Estimates, from a fitted model

Table. ML-estimated atomic volume [Å³].
KC4S4N3H2 (P2_1/c, no. 14) 16.53
BaGe2Ni2 20.4
Mo2O8S 13.98
AlCl5O2S2Se 25.1
Be8Li5O11Rb (P-1, no. 2) 9.67
NRh2 11.47
CCa2P 22.5
Br3FeNi2O7W2 17.34
Bi3Te2S0.99Se0.01 31.5
Rb2Gd2As2Se9 29.3
Cs2F35Fe2Nb3S3 16.23
NbSCl3 24.6
BrSeTl 30.7
As2CaF14H2 13.34
Eu4K2Nb2O13Rb2 (C2/c, no. 15) 16.02
Ni6O11Pb 9.80